Surrogate-model predictions for materials that may not exist (not first-principles results).

K2Sr(TiO3)2 (R-3m, no. 166) / ML-HSE06 / predicted energy band gap 5.09 eV
Ra4ZrC3O12 (I4mm) / ML-HSE06 / predicted energy band gap 5.28 eV
Hf2SiSe2 (P-3m1) / ML-HSE06 / predicted energy band gap 0.00 eV
mercury zinc selenide Hg2ZnSe3 (Cc, no. 9) / ML-HSE06 / predicted energy band gap 0.58 eV
La2In15Sb5As12 (P-1, no. 2) / ML-HSE06 / predicted energy band gap 0.42 eV
MgCdSbI (Cm) / ML-HSE06 / predicted energy band gap 1.79 eV
Zr2SiN4 (Pmna, no. 53) / ML-HSE06 / predicted energy band gap 1.44 eV
barium platinum titanium oxide Ba4PtTi3O12 (P3m1, no. 156) / ML-HSE06 / predicted energy band gap 3.33 eV
MgScTiS4 (Pm) / ML-HSE06 / predicted energy band gap 1.52 eV
Ba2ZnAsP (Pmmn, no. 59) / ML-HSE06 / predicted energy band gap 0.62 eV
hafnium titanium nickel antimonide HfTi2Ni4Sb4 (I-42m, no. 121) / ML-HSE06 / predicted energy band gap 0.93 eV
Cu2ScS2 (P-3m1) / ML-HSE06 / predicted energy band gap 0.00 eV
C10H6OS2 (P212121) / ML-HSE06 / predicted energy band gap 3.09 eV
Y2O2Te (P63/mmc) / ML-HSE06 / predicted energy band gap 1.30 eV
nickel lanthanum tungsten oxide Ni2LaWO6 (C2/m, no. 12) / ML-HSE06 / predicted energy band gap 1.74 eV
Cs10Br3Cl3O4 (P1) / ML-HSE06 / predicted energy band gap 3.37 eV
CaIn2GaAgF12 (P42nm) / ML-HSE06 / predicted energy band gap 3.94 eV
Tl2EuSb4Sn4O20 (Pc, no. 7) / ML-HSE06 / predicted energy band gap 0.27 eV
nickel palladium antimonide NiPd3Sb2 (Cmc2_1, no. 36) / ML-HSE06 / predicted energy band gap 0.00 eV
bismuth magnesium zirconium oxide BiMg2ZrO6 (R3, no. 146) / ML-HSE06 / predicted energy band gap 1.09 eV
strontium tin selenide Sr3SnSe4 (Pmm2, no. 25) / ML-DD-r²SCANH with spin-orbit coupling / predicted energy band gap 1.18 eV
sodium plutonium chromium telluride Na3Pu4Cr2Te9 (Pmc2_1, no. 26) / ML-HSE06 / predicted energy band gap 0.00 eV
potassium gold oxide K8Au2O3 (Pmc2_1, no. 26) / ML-HSE06 / predicted energy band gap 1.58 eV
LiCuIn2S4 (I-4) / ML-HSE06 / predicted energy band gap 1.99 eV
C18H10F4 (P-1) / ML-HSE06 / predicted energy band gap 3.42 eV
CsNaNbOF5 (Pbcn, no. 60) / ML-HSE06 / predicted energy band gap 6.65 eV
PbC12N4H10F2 (P-1, no. 2) / ML-HSE06 / predicted energy band gap 3.22 eV
Y3TaTe6Rh2Se2 (I4/mmm, no. 139) / ML-HSE06 / predicted energy band gap 0.00 eV
rubidium vanadium sulfide Rb5VS4 (P-1, no. 2) / ML-HSE06 / predicted energy band gap 2.32 eV
Rb2MgSiSe4 (I-42m) / ML-HSE06 / predicted energy band gap 3.60 eV
Ge2W9O27 (Cm) / ML-HSE06 / predicted energy band gap 0.10 eV
C20H8Cl2N4O4 (P21/c) / ML-HSE06 / predicted energy band gap 2.44 eV